Estimates, from a fitted model

For each compound: ML-estimated modulus of rigidity [GPa]; ML-estimated atomic volume [Å³]
FeMoHf | 71, 15.9
KAsP2O8 | 29.6, 13.1
Sn3Sr2Rh | 28.6, 27
Cr2AlMn2 | 87, 12.6
HgY6Ba3Se13 | 26.4, 28
SrMgGe2S6 | 20.9, 23
Al2Mg3Hf3O12 | 93, 10.8
SnCd2 | 16.3, 26
Sm1.92Y0.08Zr2O7 | 88, 13.6
W4AlC3 | 130, 11.6
ZnSiSb2Pt2 | 45.0, 19.5
AgTl5Ti6O27 | 32.7, 13.5
Ti0.95Mn0.05C0.961 [#225] | 189, 10.5
Ti3Si0.1Ge0.9C2 [#194] | 134, 12.2
Cd0.9Au0.1 | 17.5, 21
AlSi3N | 75, 15.2